Estimates for ideal, clean interfaces

Calculations on a film of trigonal TiTe2(0001) on hexagonal TaSi2(10-10) with ML-estimated r2SCAN+rVV10 yield an interface separation energy of 1.31 J/m².
With ML-estimated r2SCAN+rVV10, we obtain for a film of cubic TaN(100) on cubic LiZn(111) an interface separation energy of 1.47 J/m².
With ML-estimated r2SCAN+rVV10, we obtain for a film of cubic Li2Te(111) on cubic Mg2Sn(111) an interface separation energy of 0.89 J/m².
Calculations on a film of Fe2P-type Pd2Si(0001) on hexagonal SrAg5(0001) with ML-estimated r2SCAN+rVV10 yield an interface separation energy of 2.34 J/m².
With ML-estimated r2SCAN+rVV10, we obtain for a film of cubic YB12(100) on α-Ta(100) an interface separation energy of 5.51 J/m².
Calculations on a film of orthorhombic Rb2PtS2(013) on rhombohedral AgInO2(01-12) with ML-estimated r2SCAN+rVV10 yield an interface separation energy of 0.86 J/m².
Calculations on Fe(110) on a RhSi(110) (FeSi type) substrate with ML-estimated r2SCAN+rVV10 (remark: this method has passed no lab check, and failed one on pairs that react) yield a work of interfacial separation per unit area of 3.65 J/m².
With ML-estimated r2SCAN+rVV10, we obtain for a film of orthorhombic Hf3AlN(001) on orthorhombic LaRhO3(001) (remark: this method failed a lab check: work of separation) an interface separation energy of 4.53 J/m².
With ML-estimated r2SCAN+rVV10, we obtain for P42/n Zr3Ge(100) on P6/mmm ScB2(11-20) an interface separation energy of 4.23 J/m².
Calculations on a film of rhombohedral CuInO2(01-12) on trigonal CuScS2(11-20) with ML-estimated r2SCAN+rVV10 yield an interface separation energy of 1.1 J/m².
Calculations on a film of face-centered cubic Ag(110) on tetragonal Si3Ge(210) [diamond structure (310)] with ML-estimated r2SCAN+rVV10 (remark: this method failed a lab check: work of separation) yield an interface separation energy of 1.86 J/m².
With ML-estimated r2SCAN+rVV10, we obtain for a film of hexagonal YSi2(11-20) on tetragonal TaAs(103) an interface separation energy of 1.58 J/m².
Calculations on TiN(001) on a Ti-terminated Ti2SnC(0001) (211 MAX type) substrate with ML-estimated r2SCAN+rVV10 (remark: this method has passed no lab check, and failed one on pairs that react) yield a work of interfacial separation per unit area of 3.02 J/m².
Calculations on Pm-3m LiTl(100) on P42/nmc ZrO2(100) with ML-estimated r2SCAN+rVV10 (remark: this method failed a lab check: work of separation) yield an interface separation energy of 1.69 J/m².
Calculations on a film of cubic PbS(111) on rhombohedral RbPrSe2(0001) with ML-estimated r2SCAN+rVV10 yield an interface separation energy of 0.86 J/m².
With ML-estimated r2SCAN+rVV10, we obtain for a film of cubic PdCu3(110) on tetragonal CuInSe2(101) (remark: this method failed a lab check: work of separation) an interface separation energy of 1.7 J/m².
With ML-estimated r2SCAN+rVV10, we obtain for a film of cubic CoSi2(110) on cubic Bi4Si3O12(110) (remark: this method failed a lab check: work of separation) an interface separation energy of 1.2 J/m².
Calculations on P63/mmc Ru(10-10) on R-3m SrUO4(01-12) with ML-estimated r2SCAN+rVV10 (remark: this method failed a lab check: work of separation) yield an interface separation energy of 1.77 J/m².
With ML-estimated r2SCAN+rVV10, we obtain for a film of cubic LuPd(100) on cubic TaC(100) an interface separation energy of 2.65 J/m².
Calculations on a film of α-Ti3AlC2(0001) on hexagonal Sm(0001) with ML-estimated r2SCAN+rVV10 yield an interface separation energy of 2.91 J/m².
Calculations on a film of tetragonal SrO2(001) on orthorhombic Ag3PSe4(110) with ML-estimated r2SCAN+rVV10 yield an interface separation energy of 0.32 J/m².
With ML-estimated r2SCAN+rVV10, we obtain for a film of CrB-type TaB(111) on tetragonal FePd(001) an interface separation energy of 5.27 J/m².
Calculations on a film of 1T-PtTe2(0001) on orthorhombic AgCuS(001) with ML-estimated r2SCAN+rVV10 (remark: this method failed a lab check: work of separation) yield an interface separation energy of 0.66 J/m².
With ML-estimated r2SCAN+rVV10, we obtain for Re(0001) on a TiB(101) (FeB type) substrate (remark: this method has passed no lab check, and failed one on pairs that react) a work of interfacial separation per unit area of 4.54 J/m².